ML-r2SCAN+rVV10 predicts that Sr2Hf2AlZnAs6 (P21/m) has an ε2^inter(2 eV) of 9.8.
ML-DFT-r2SCAN predicts that Ca2PdRuGe2 (P-4m2, tetragonal) has an ε2^inter(2 eV) of 15.0.
ML-DFT-r2SCAN gives Nb5S4 (I4/m, tetragonal) an ε2^inter(2 eV) of 20.9.
ML-r2SCAN+rVV10 predicts that La2Sc2CN (R-3m, rhombohedral) has an ε2^inter(2 eV) of 12.5.
ML-DFT-r2SCAN gives Al6Ni3Ir9O4 (I-4m2, tetragonal) an ε2^inter(2 eV) of 18.3.
ML-DFT-r2SCAN predicts that Sn6Au9Se4O2 (P1) has an ε2^inter(2 eV) of 14.5.
ML-DFT-r2SCAN predicts that SeCu8P4 (I4/m, tetragonal) has an ε2^inter(2 eV) of 6.61.
ML-DFT-r2SCAN predicts that Ti4AgN2 (Cmcm, orthorhombic) has an ε2^inter(2 eV) of 18.7.
ML-DFT-r2SCAN gives Ca2Cu4HfSn3 (P-4m2) an ε2^inter(2 eV) of 16.4.
ML-DFT-r2SCAN predicts that MnPd14In (P4/mmm) has an ε2^inter(2 eV) of 18.1.
ML-DFT-r2SCAN predicts that IrZnAl (Pmmm, orthorhombic) has an ε2^inter(2 eV) of 5.88.
ML-DFT-r2SCAN predicts that Hf3MgSi6Pt10 (Fdd2, orthorhombic) has an ε2^inter(2 eV) of 19.7.